Machine-learning estimates, not calculations

Task: estimate the surrogate HSE06 result for the first-neighbour pair formed by an interstitial K atom and the W_Ga substitutional defect in ZB GaAs.
Answer: pair binding energy at total charge +2 -0.08 eV

Task: estimate the ML-estimated HSE06 result for Zr at a site normally held by Ti directly beside Zn substituting for Ti in rutile TiO2.
Answer: charge-conserving binding energy for Zn_Ti(-2) + Zr_Ti(0) → Zn_Ti–Zr_Ti(-2) -0.02 eV

Task: estimate the ML-predicted HSE06 result for the nearest-neighbour pair of the Ba_Zr substitutional defect and F occupying one O site in monoclinic ZrO2 (space group P21/c).
Answer: binding energy of the complex formed via Ba_Zr(-2) + F_O(+1) → Ba_Zr–F_O(-1) 0.9 eV

Task: estimate the ML-estimated HSE06 result for Si at a Ga site beside As at an O site in β-Ga2O3.
Answer: complex binding energy for total charge +7 -1.57 eV

Q: What does ML-estimated HSE06 give for one Be atom in place of a host Ce atom directly beside a single Cr interstitial in cubic CeO2?
A: The binding energy (positive if they attract) (Be_Ce(-2) + Cr_i(+4) → Be_Ce–Cr_i(+2)) is 3.1 eV.

Q: What does ML-HSE06 give for a complex of a C_Si substitution and a Li atom at an interstitial site in 3C-SiC?
A: The complex binding energy, C_Si(0) + Li_i(+1) → C_Si–Li_i(+1) is 0.37 eV.

Task: estimate the ML-estimated HSE06 result for the C_In-Ca_In complex in bixbyite In2O3 (space group Ia-3).
Answer: E_B (neutral) 2.96 eV

Q: What does estimated HSE06 give for substitutional Se on the O sublattice next to the O vacancy in cubic Sc2O3 (space group Ia-3)?
A: The pair binding energy (Se_O(+2) + v_O(+2) → Se_O–v_O(+4)) is -0.11 eV.